Surrogate-model predictions

Compound, Method, Work of separation [J/m2]
cubic YPd3(111) on cubic Al(100), ML-r2SCAN+rVV10, 3.11
hexagonal RhTe(10-11) on tetragonal PdHg(101), ML-r2SCAN+rVV10, 1.73